Machine-learning estimates, not calculations

* Sb(0001)/lithium niobate-type LiTaO3(11−20) stack: ML-r²SCAN+rVV10 (remark: this method failed a lab check: a work of adhesion's change between two substrates) work of separation 0.34 J/m²
* W2C(101) on top of Rh(111): ML-r²SCAN+rVV10 work of separation 4.91 J/m²
* fcc Co(100) on top of SrSb2O6(11-20): ML-r²SCAN+rVV10 (remark: this method failed a lab check: work of separation) work of separation 2.33 J/m²
* NiAl(110)/TiSi2(010) (C54 type) stack: ML-r²SCAN+rVV10 (remark: this method has passed no lab check, and failed one on pairs that react) work of separation 2.83 J/m²
* P6/mmm TaB2(10-11) on Cmc21 MoP2(021): ML-r²SCAN+rVV10 work of separation 2.11 J/m²
* PrMg(100) on top of Al(100): ML-r²SCAN+rVV10 work of separation 2.33 J/m²
* P6/mmm AlB2(0001) on P4/nmm NaMgAs(001): ML-r²SCAN+rVV10 (remark: this method failed a lab check: work of separation) work of separation 0.69 J/m²
* LuRh2(111) on top of BeSe(110): ML-r²SCAN+rVV10 (remark: this method failed a lab check: work of separation) work of separation 1.59 J/m²
* C2 Ni5Ge3(100) on P42/mnm FeF2(001): ML-r²SCAN+rVV10 (remark: this method failed a lab check: work of separation) work of separation 1.37 J/m²
* Fddd TiSi2(001) on P42/mnm TaO2(100): ML-r²SCAN+rVV10 work of separation 1.93 J/m²
* P-6m2 LiPd(0001) on P3121 AlPO4(0001): ML-r²SCAN+rVV10 (remark: this method failed a lab check: work of separation) work of separation 2.19 J/m²
* Ru(0001) on top of CaAgAs(10-10): ML-r²SCAN+rVV10 (remark: this method failed a lab check: work of separation) work of separation 2.86 J/m²
* Fd-3m MgAl2O4(100) on Pnnm FeSe2(101): ML-r²SCAN+rVV10 work of separation 1.45 J/m²
* VIr3(111) on top of RuAl(111): ML-r²SCAN+rVV10 work of separation 4.74 J/m²
* Ga(010)/scheelite-type CaMoO4(001) stack: ML-r²SCAN+rVV10 (remark: this method failed a lab check: a work of adhesion's change between two substrates) work of separation 0.52 J/m²
* CuAu3(100) on top of CuAl(10-1): ML-r²SCAN+rVV10 work of separation 3.12 J/m²